Machine-learning estimates, not calculations

At the ML-predicted r2SCAN+rVV10 level, KZnF3(100) covered by Cs2HgO2(101) shows a work of separation of 0.7 J/m².
According to ML-predicted r2SCAN+rVV10, Mg(0001) on YAlO3(100) (orthorhombic perovskite structure) (remark: this method failed a lab check: a work of adhesion's change between two substrates) has a work of separation of 1 J/m².
At the ML-predicted r2SCAN+rVV10 level, Y2MoO6(100) covered by Pt(100) (remark: this method failed a lab check: work of separation) shows a work of separation of 1.7 J/m².
At the ML-predicted r2SCAN+rVV10 level, Na2PtO2(010) covered by MgO(100) shows a work of separation of 0.6 J/m².
At the ML-predicted r2SCAN+rVV10 level, Cr2AlC(0001) covered by V2C(010) shows a work of separation of 5.3 J/m².
At the ML-predicted r2SCAN+rVV10 level, Fm-3m Ag(100) on Fd-3m MgRh2O4(110) (remark: this method failed a lab check: work of separation) shows a work of separation of 2.1 J/m².
At the ML-predicted r2SCAN+rVV10 level, NbAs(101) covered by Nb2Se3(10-1) shows a work of separation of 0.8 J/m².
At the ML-predicted r2SCAN+rVV10 level, Li3P(10-10) covered by Ru7B3(0001) (remark: this method failed a lab check: work of separation) shows a work of separation of 2.6 J/m².
According to ML-predicted r2SCAN+rVV10, Fe(110)/MgTiO3(0001) (remark: this method failed a lab check: a work of adhesion's change between two substrates) has a work of separation of 1 J/m².
At the ML-predicted r2SCAN+rVV10 level, Ti3AlN(100) covered by TiAl(110) shows a work of separation of 4.2 J/m².
According to ML-predicted r2SCAN+rVV10, SiC2N4(100) covered by AgInO2(01-12) has a work of separation of 0.9 J/m².
At the ML-predicted r2SCAN+rVV10 level, ilmenite-type CaSnO3(0001) covered by Li3Sb(111) shows a work of separation of 1.1 J/m².